Ba3O9Pu2Zr (C2/m) was studied in ML-r2SCAN shifted to the HSE06 gap, where its 589 nm birefringence equals 0.033.

O24P6SiV5 (P1) was studied in ML-r2SCAN+U shifted to the HSE06 gap, where its 589 nm birefringence equals 0.41.

Br3NSr3 (P21/m) was studied in ML-r2SCAN+rVV10 shifted to the HSE06 gap, where its 589 nm birefringence equals 0.027.

Within ML-r2SCAN shifted to the HSE06 gap, CaCu2O8V2 (R-3) is found to have a 589 nm birefringence of 0.070.

GaInN4Sc2 (Cm) was studied in ML-r2SCAN shifted to the HSE06 gap, where its 589 nm birefringence equals 0.082.

Within ML-r2SCAN shifted to the HSE06 gap, Ca2GeSnO6 (P21/c) is found to have a 589 nm birefringence of 0.0094.

Rb2PtO3 (P63/mcm) was studied in ML-r2SCAN shifted to the HSE06 gap, where its 589 nm birefringence equals 0.41.

CrLaSe3 (Cm) was studied in ML-r2SCAN shifted to the HSE06 gap, where its 589 nm birefringence equals 0.44.